# A fitted model's guesses

an ML model of a learned potential run on amorphous AlSiLaOx (Al:Si:La = 41:30:29) finished: mass density (ρ) = 3.9 g/cm^3
an ML model of a learned potential run on amorphous Se74Al26 oxide finished: mass density (ρ) = 3.4 g/cm^3
an ML model of a learned potential run on amorphous Ge24As76 finished: mass density (ρ) = 4.7 g/cm^3
an ML model of a learned potential run on amorphous Si82Al13La5 oxide finished: mass density (ρ) = 2.4 g/cm^3
an ML model of a learned potential run on amorphous Si-Al-O-N (cation ratio Si:Al = 71:29, N/(N+O) = 0.21) finished: mass density (ρ) = 2.6 g/cm^3
an ML model of a learned potential run on amorphous Ta46Si27Y24Ti3 oxide finished: mass density (ρ) = 5.5 g/cm^3
an ML model of a learned potential run on amorphous Ge38Si5Se33Te24 finished: mass density (ρ) = 4.7 g/cm^3
an ML model of a learned potential run on amorphous Ge–Sb–Te (16 at.% Ge, 10 at.% Sb and 74 at.% Te) finished: mass density (ρ) = 5.6 g/cm^3
an ML model of a learned potential run on amorphous Si–As–Sb–Te–S (12 at.% Si, 31 at.% As, 15 at.% Sb, 9 at.% Te and 33 at.% S) finished: mass density (ρ) = 3.7 g/cm^3
an ML model of a learned potential run on amorphous Si15Ga13Se61S11 finished: mass density (ρ) = 3.6 g/cm^3
an ML model of a learned potential run on amorphous Si-Sr-Ta-O-N (cation ratio Si:Sr:Ta = 62:31:7, N/(N+O) = 0.14) finished: mass density (ρ) = 3.6 g/cm^3
an ML model of a learned potential run on amorphous YMgSiOx (Y:Mg:Si = 40:33:27) finished: mass density (ρ) = 3.9 g/cm^3
an ML model of a learned potential run on amorphous Si-Ti-O-N (cation ratio Si:Ti = 88:12, N/(N+O) = 0.23) finished: mass density (ρ) = 2.5 g/cm^3
an ML model of a learned potential run on amorphous Si–Te–Se (39 at.% Si, 27 at.% Te and 34 at.% Se) finished: mass density (ρ) = 3.5 g/cm^3
an ML model of a learned potential run on amorphous Sc45Mg40Ge15 oxide finished: mass density (ρ) = 3.6 g/cm^3
an ML model of a learned potential run on amorphous As–Se–S (47 at.% As, 28 at.% Se and 25 at.% S) finished: mass density (ρ) = 3.7 g/cm^3